# Output of a DFT surrogate for materials that may not exist

compound & method & unrelaxed work of adhesion [J/m2] \\
\hline
Ni (111)–1L-GeS interface & ML-r2SCAN+rVV10 & 2.14 \\
monolayer SnO on IrO2(110) & ML-r2SCAN+rVV10 & 2.11 \\
monolayer MoSSe (S side down) on TiS2 & ML-r2SCAN+rVV10 & 0.29 \\
monolayer GeS on Pb(111) & ML-r2SCAN+rVV10 & 0.45 \\
monolayer InSe on NiSi2(110) & ML-r2SCAN+rVV10 & 0.33 \\
Ru (10-10)–1L-WSi2N4 interface & ML-r2SCAN+rVV10 & 0.61 \\
Bi (01-12)–1L-GaTe interface & ML-r2SCAN+rVV10 & 0.28 \\
Ag (111)–1L-α-In2Se3 (octahedral In down) interface & ML-r2SCAN+rVV10 & 0.87 \\